amorphous Si55Y23Al22 oxynitride with 8% N
functional: ML-HSE
remark: a learned potential made the glass
predicted Eg including tail states: 5.07 eV

non-crystalline As₆Sb₁₉Se₇₅
functional: ML-HSE
remark: a learned potential made the glass
predicted band gap (tail states excluded): 1.57 eV

non-crystalline Si₀.₈₁Al₀.₁₉O₁.₉₀₅
functional: ML-HSE
remark: a learned potential made the glass
predicted Eg including tail states: 6.12 eV

amorphous Ge44Sr30Ti26 oxide
functional: ML-HSE
remark: a learned potential made the glass
predicted Eg including tail states: 4.63 eV

non-crystalline Ga₇Ge₃₅S₄₅Se₁₃
functional: ML-HSE
remark: a learned potential made the glass
predicted band gap (tail states excluded): 2.45 eV

non-crystalline Ga₁₀Ge₂₄Se₆₆
functional: ML-HSE
remark: a learned potential made the glass
predicted band gap (tail states excluded): 2.18 eV

non-crystalline Sb₁₀Se₅₇V₃₃
functional: ML-HSE
remark: a learned potential made the glass
predicted band gap (tail states excluded): 2.18 eV

amorphous Sr47Sb44Zr9 oxide
functional: ML-r²SCAN
remark: a learned potential made the glass
predicted Eg including tail states: 3.21 eV

amorphous Si75Ta25 oxynitride with 11% N
functional: ML-HSE
remark: a learned potential made the glass
predicted Eg including tail states: 3.93 eV

amorphous Si81Y12Ti7 oxynitride with 37% N
functional: ML-r²SCAN
remark: a learned potential made the glass
predicted Eg including tail states: 2.29 eV

non-crystalline Al₁₀Se₅₆Te₃₄
functional: ML-HSE
remark: a learned potential made the glass
predicted band gap (tail states excluded): 1.52 eV

non-crystalline Al₀.₆₆Ta₀.₃₄O₁.₈₄
functional: ML-HSE
remark: a learned potential made the glass
predicted Eg including tail states: 5.00 eV